- NaSr2InS4 (P2_1/m, #11), at 300 K: ML-r²SCAN+rVV10 phonon frequency below which 90% of the heat is carried 139 cm^-1
- Cs4SbAuS3 (Pmm2, #25): ML-r²SCAN+rVV10 and r²SCAN band strength A of the most intense IR absorption 372 km/mol